Machine-learning estimates, not calculations

{"formula": "R-3m RbNdS₂(10-14) grown on P-43m Cu₃VS₄(110)", "xc": "estimated r2SCAN+rVV10", "work of separation W_sep [J m-2]": 0.8}